At the ML-r2SCAN level, rhombohedral RbY(SeO₃)(SeO₄) in R3̄m shows a formation energy of -1.8 eV per atom.
According to ML-r2SCAN, Cd4O3F2 in C2/m has a hole mass of 1.7 m_e.
At the ML-r2SCAN+rVV10 with HSE06 band edges level, SrS(100) contacted by TaB₂(0001), coincidence cell 2 (remark: this method failed a lab check) shows an electron barrier of 0.3 eV.
At the ML-r2SCAN level, TiSi3 on amorphous HfSiO4 (remark: a learned potential made the glass; this method failed a lab check) shows an effective work function of 4.3 eV.
According to ML-r2SCAN, Nb2AlC on AlGaN2(0001) has an interface energy of -0.7 J/m².
According to ML-r2SCAN+rVV10, P4/nmm PbClF(001) on I-4 Ni3P(110) (remark: this method failed a lab check) has a work of separation of 0.6 J/m².
At the ML model of a dielectric-dependent hybrid+SOC level, PbTiO3/Ba0.5Sr0.5Sn0.5Ti0.5O3 on Ba0.5Pb0.5TiO3(001) (remark: this method failed a lab check) shows an electron barrier from the first layer into the second of 1.4 eV.
At the ML-r2SCAN level, tetragonal BaYMn₂S₅ in P4₂/m shows a bulk modulus of 55 GPa.